Estimated by a model fitted to DFT

Calculations on LuTaO4(010) [P2/c] with a Ca2AsI(10-11) [R-3m] overlayer with ML-r2SCAN+rVV10 yield an interface separation energy of 0.5 J/m².
With ML-r2SCAN+rVV10, we obtain for Nb(110) on top of scheelite-type CaMoO4(112) (remark: this method failed a lab check: a work of adhesion's change between two substrates) a work of interfacial separation per unit area of 2 J/m².
With ML-r2SCAN+rVV10, we obtain for Ca(111) on top of MnP-type PtSi(111) (remark: this method has passed no lab check, and failed one on pairs that react) a work of interfacial separation per unit area of 2.6 J/m².
With ML-r2SCAN+rVV10, we obtain for K2MgH4(001) [I4/mmm] with a CoGa(110) [Pm-3m] overlayer (remark: this method failed a lab check: work of separation) an interface separation energy of 0.5 J/m².
Calculations on Sr(111) on top of Ti-ended 211 MAX-type Ti2SC(0001) with ML-r2SCAN+rVV10 (remark: this method has passed no lab check, and failed one on pairs that react) yield a work of interfacial separation per unit area of 1.7 J/m².
With ML-r2SCAN+rVV10, we obtain for TiAl(101) on top of scheelite-type PbWO4(001) (remark: this method failed a lab check: a work of adhesion's change between two substrates) a work of interfacial separation per unit area of 1.8 J/m².
With ML-r2SCAN+rVV10, we obtain for MgCu2(111) [Fd-3m] with a NiSi2(111) [Fm-3m] overlayer an interface separation energy of 2.8 J/m².
With ML-r2SCAN+rVV10, we obtain for Cu3Au(111) on In2O3(0001) (corundum structure) (remark: this method failed a lab check: a work of adhesion's change between two substrates) a work of interfacial separation per unit area of 2.2 J/m².
With ML-r2SCAN+rVV10, we obtain for Te2O5(001) [P2_1] with a Nb2O5(100) [C2/c] overlayer an interface separation energy of 1.2 J/m².
Calculations on Rb2P3(001) [Fmmm] with a V3B4(001) [Immm] overlayer with ML-r2SCAN+rVV10 (remark: this method failed a lab check: work of separation) yield an interface separation energy of 0.4 J/m².
With ML-r2SCAN+rVV10, we obtain for YNi2(110) [Fd-3m] with an YPt3(110) [Pm-3m] overlayer an interface separation energy of 4.5 J/m².
Calculations on FeP2(101) [Pnnm] with a LaRh(010) [Cmcm] overlayer with ML-r2SCAN+rVV10 (remark: this method failed a lab check: work of separation) yield an interface separation energy of 2.9 J/m².
With ML-r2SCAN+rVV10, we obtain for NiTe2(0001) [P-3m1] with a Cu2SnTe3(101) [Imm2] overlayer an interface separation energy of 0.5 J/m².
With ML-r2SCAN+rVV10, we obtain for MoO3(100) [Pnma] with an YSi2(11-20) [P6/mmm] overlayer (remark: this method failed a lab check: work of separation) an interface separation energy of 2.4 J/m².
With ML-r2SCAN+rVV10, we obtain for BaZrN2(001) [P4/nmm] with a Mo2N(001) [I4_1/amd] overlayer (remark: this method failed a lab check: work of separation) an interface separation energy of 0.9 J/m².
Calculations on HfMo2(100) [Fd-3m] with a ScS(100) [Fm-3m] overlayer with ML-r2SCAN+rVV10 yield an interface separation energy of 2.7 J/m².